According to ML-r2SCAN with HSE06 band edges, a Mg_Be center in rhombohedral B1 Be2 F2 O3 Rb1 (R32) (at the chemical potential limit most favorable to the defect) (remark: further charges may be stable) has a defect formation energy E^f for a mid-gap Fermi level of 1.13 eV. At the ML-r2SCAN with HSE06 band edges level, a V_Si center in orthorhombic Ga2 O5 Si1 (Cmcm) (at the chemical potential limit most favorable to the defect) (remark: further charges may be stable) shows a defect formation energy E^f for a mid-gap Fermi level of 5.03 eV. According to ML-r2SCAN with HSE06 band edges, an As_S center in orthorhombic Cu1 Ga1 S1 Se1 (I212121) (at the chemical potential limit most favorable to the defect) (remark: further charges may be stable) has a defect formation energy E^f for a mid-gap Fermi level of 0.54 eV. According to an ML model of the study of a defect (r2SCAN+rVV10, against HSE06's band edges), a Mg_i center in monoclinic Ga1 La1 Se2 (P21/m) (remark: further charges may be stable) has a defect formation energy at mid-gap under the most favorable growth conditions of 1.90 eV. At the ML-r2SCAN with HSE06 band edges level, a N_P center in triclinic P4 Ru1 (P-1) (at the chemical potential limit most favorable to the defect) (remark: further charges may be stable) shows a defect formation energy E^f for a mid-gap Fermi level of 1.84 eV. According to ML-r2SCAN with HSE06 band edges, a V_O center in hexagonal Ca6 O28 Sn11 (P6222) (at the chemical potential limit most favorable to the defect) (remark: further charges may be stable) has a defect formation energy E^f for a mid-gap Fermi level of 0.30 eV. At the ML-r2SCAN with HSE06 band edges level, Cd on Ga's site in CdGa2S4 (I-4) (in the growth that favours it most) (remark: further charges may be stable) shows a defect formation energy E^f for a mid-gap Fermi level of 0.66 eV. According to ML-r2SCAN with HSE06 band edges, Se on O's site in MgAl2O4 (Fd-3m) (in the growth that favours it most) (remark: further charges may be stable) has a defect formation energy E^f for a mid-gap Fermi level of 2.97 eV. At the ML-r2SCAN with HSE06 band edges level, a Se_Ca center in orthorhombic Ca1 Se5 Si2 (Cmce) (at the chemical potential limit most favorable to the defect) (remark: further charges may be stable) shows a defect formation energy E^f for a mid-gap Fermi level of 0.70 eV. According to ML-r2SCAN with HSE06 band edges, a H_i center in monoclinic Al1 Ca1 F5 (C2/c) (at the chemical potential limit most favorable to the defect) (remark: further charges may be stable) has a defect formation energy E^f for a mid-gap Fermi level of 1.48 eV. At the ML-r2SCAN with HSE06 band edges level, interstitial H in CaAlTaO5 (C2/c) (in the growth that favours it most) (remark: further charges may be stable) shows a defect formation energy E^f for a mid-gap Fermi level of 0.41 eV. According to an ML model of the study of a defect (r2SCAN+rVV10, against HSE06's band edges), interstitial H in Ag2MgGeTe4 (I-42m) (remark: further charges may be stable) has a defect formation energy at mid-gap under the most favorable growth conditions of 1.61 eV. At the ML-r2SCAN with HSE06 band edges level, an I_O center in monoclinic Bi2 O3 (P21/c) (at the chemical potential limit most favorable to the defect) (remark: further charges may be stable) shows a defect formation energy E^f for a mid-gap Fermi level of 2.33 eV. According to ML-r2SCAN+rVV10 with HSE06 band edges, a V_Sb center in rhombohedral Sb1 Sc1 Te3 (R3m) (at the chemical potential limit most favorable to the defect) (remark: further charges may be stable) has a defect formation energy E^f for a mid-gap Fermi level of -0.79 eV. According to ML-r2SCAN+rVV10 with HSE06 band edges, a terbium dopant on an indium site in InAlAs2 (P-4m2) (growth conditions most conducive to defect formation) (remark: further charges may be stable) has a defect formation energy E^f for a mid-gap Fermi level of 1.87 eV. At the ML-r2SCAN with HSE06 band edges level, interstitial H in SnGeO4 (Cmmm) (in the growth that favours it most) (remark: further charges may be stable) shows a defect formation energy E^f for a mid-gap Fermi level of -0.32 eV. At the ML model of the study of a defect (r2SCAN+rVV10, against HSE06's band edges) level, a Cl_i center in orthorhombic S3 Sb4 Se3 (Pmc21) (remark: further charges may be stable) shows a defect formation energy at mid-gap under the most favorable growth conditions of 1.07 eV. According to an ML model of the study of a defect (r2SCAN+rVV10, against HSE06's band edges), a H_i center in cubic Au3 S4 Ta1 (P-43m) (remark: further charges may be stable) has a defect formation energy at mid-gap under the most favorable growth conditions of 1.86 eV. According to an ML model of the study of a defect (r2SCAN, against HSE06's band edges), a H_i center in tetragonal Ag1 Al2 Cu1 S4 (I-4) (remark: further charges may be stable) has a defect formation energy at mid-gap under the most favorable growth conditions of 1.89 eV. At the ML model of the study of a defect (r2SCAN, against HSE06's band edges) level, a H_i center in monoclinic O5 Sc2 Sr2 (C2/m) (remark: further charges may be stable) shows a defect formation energy at mid-gap under the most favorable growth conditions of 0.76 eV. At the ML model of the study of a defect (r2SCAN+rVV10, against HSE06's band edges, with one trapped carrier's self-interaction removed) level, a Sb_Te center in tetragonal Ca3 Sn1 Te5 (I-4m2) (remark: further charges may be stable) shows a defect formation energy at mid-gap under the most favorable growth conditions of 1.24 eV. According to ML-r2SCAN with HSE06 band edges, a V_Mg center in monoclinic Al14 Mg3 O24 (Cm) (at the chemical potential limit most favorable to the defect) (remark: further charges may be stable) has a defect formation energy E^f for a mid-gap Fermi level of 0.83 eV. At the ML-r2SCAN+rVV10 with HSE06 band edges level, a Ge_Sn center in monoclinic Ge3 S4 Sn1 (Pm) (at the chemical potential limit most favorable to the defect) (remark: further charges may be stable) shows a defect formation energy E^f for a mid-gap Fermi level of 0.03 eV. At the ML-r2SCAN with HSE06 band edges level, a F_i center in monoclinic Cd1 F5 In1 (C2/c) (at the chemical potential limit most favorable to the defect) (remark: further charges may be stable) shows a defect formation energy E^f for a mid-gap Fermi level of 0.66 eV.